Ta11MoSi24 (space group C2)
functional: ML-r2SCAN
predicted electronic band gap: 0.00 eV